# Predictions of a model fitted to DFT for real and hypothetical materials (not simulated directly)

ML-r2SCAN run on a-Al₂O₃ with a CuW overlayer (remark: a learned potential made the glass; this method failed a lab check) finished: effective work function = 4.01 eV
ML-r2SCAN run on Zn3Tl on amorphous SiO2 (remark: a learned potential made the glass; this method failed a lab check) finished: effective work function = 3.94 eV
ML-r2SCAN run on a-ZrO₂ with a Ru₃Ta overlayer (remark: a learned potential made the glass; this method failed a lab check) finished: effective work function = 4.28 eV
ML-r2SCAN run on a-Al₂O₃ with an Y₃Ti overlayer, with 7 interfacial O atoms per nm² (remark: a learned potential made the glass; this method failed a lab check) finished: effective work function = 3.14 eV
ML-r2SCAN run on crystalline IrMo on amorphous Al2O3 (remark: a learned potential made the glass; this method failed a lab check) finished: effective work function = 4.77 eV
ML-r2SCAN run on a-Al₂O₃ with a largely disordered Ag₃Ru overlayer, with 2 interfacial O atoms per nm² (remark: a learned potential made the glass; this method failed a lab check) finished: effective work function = 5.14 eV
ML-r2SCAN run on a-ZrO₂ with a Re₃Ta overlayer (remark: a learned potential made the glass; this method failed a lab check) finished: effective work function = 4.10 eV
ML-r2SCAN run on largely disordered LaTc on amorphous HfO2 with 2 O/nm² between them (remark: a learned potential made the glass; this method failed a lab check) finished: effective work function = 3.31 eV